Output of a DFT surrogate (not first-principles results)

La2Rh4Sn3Sb [No. 115]
functional: ML-r²SCAN
formation enthalpy: -0.84 eV atom⁻¹

Mg2Cu2Al [No. 15]
functional: ML-r²SCAN
B0: 79 GPa

ordered GaAs0.25P0.75 [No. 215], carbon dopant on an arsenic site (C(As))
functional: ML-r2SCAN with HSE06 band edges
remark: further charges may be stable
(0/−) thermodynamic transition level above the valence band edge: 0.02 eV

monoclinic Y2SiO5 (10-1) on top of tetragonal Cu2HgSiTe4 (001)
functional: ML-r2SCAN+rVV10
remark: this method failed a lab check
ideal work of separation (W_sep): 0.53 J/m²

LaInB12 [No. 225]
functional: ML-r2SCAN, quasi-harmonic to first order
average linear CTE at 300 K (r2SCAN): 5.3 10⁻⁶/K

Sr4Cu2O7 [No. 14]
functional: ML-r²SCAN
remark: without LO-TO splitting
maximum zone-center phonon frequency (no LO-TO splitting): 617 cm⁻¹

TiTaAuO [No. 166]
functional: ML-r²SCAN
modulus of rigidity (G): 63 GPa

Cu (001) deposited on Hf-terminated SrHfO3 (101)
functional: ML-r2SCAN+rVV10 with HSE06 band edges
n-type barrier height: 2.47 eV

ZrNbN [P4/nmm]
functional: ML-r2SCAN+rVV10
modulus of rigidity (G): 102 GPa

rhombohedral Ni3S2 (10-11) on top of trirutile ZnSb2O6 (100)
functional: ML-r2SCAN+rVV10
remark: this method failed a lab check
ideal work of separation (W_sep): 0.94 J/m²

YCo4B [No. 191]
functional: ML-r²SCAN
plasma frequency ωp: 3.26 eV

Ta3Au deposited on AlGaN2 (0001)
functional: ML-r²SCAN
interface energy: 0.70 J/m²

amorphous Y69Ba18Si8Te5 oxynitride with 36% N
functional: ML-r2SCAN+rVV10
remark: a learned potential made the glass
modulus of elasticity in tension: 84 GPa

Nb8O7 [No. 67]
functional: ML-r2SCAN+rVV10
formation enthalpy: -2.06 eV atom⁻¹

Tc5Si3 [No. 140]
functional: ML-r²SCAN
ħω_p (r²SCAN): 2.65 eV

LuCu4Ir [Pmmn], (001) surface
functional: ML-r²SCAN
E_surf: 1.69 J/m²

PdMg on amorphous SiO2
functional: ML-r²SCAN
remark: a learned potential made the glass
unrelaxed work of separation: 1.15 J/m²

In0.5625Al0.4375As0.875Sb0.125/In0.25Al0.5625Ga0.1875As0.25Sb0.75, coherently strained to (001)-oriented InP
functional: ML-HSE06 with spin–orbit coupling
remark: this method failed a lab check
hole barrier from In0.5625Al0.4375As0.875Sb0.125 into In0.25Al0.5625Ga0.1875As0.25Sb0.75: -0.55 eV

In0.125Ga0.875As0.6875P0.3125/AlGaAs (Al fraction 0.8125), coherently strained to (001)-oriented GaAs
functional: ML-HSE06 with spin–orbit coupling
remark: this method failed a lab check
hole barrier from In0.125Ga0.875As0.6875P0.3125 into Al0.8125Ga0.1875As: 0.36 eV

Ca7CuZn4 [No. 8]
functional: ML-r²SCAN
plasma frequency ωp: 2.89 eV

FeAsO3 [No. 205]
functional: ML-r²SCAN
effective mass of a hole (m*h): 5.2 mₑ

Sr2ZnBiN [No. 11]
functional: ML-HSE06
predicted energy band gap: 0.79 eV

MgAl2S4 [No. 166], germanium dopant on an aluminum site (Ge(Al))
functional: ML-r2SCAN+rVV10 with HSE06 band edges
remark: further charges may be stable
(0/−) thermodynamic transition level above the valence band edge: 1.55 eV

RbCdAs [No. 129]
functional: ML-HSEsol
low-frequency dielectric constant: 14.5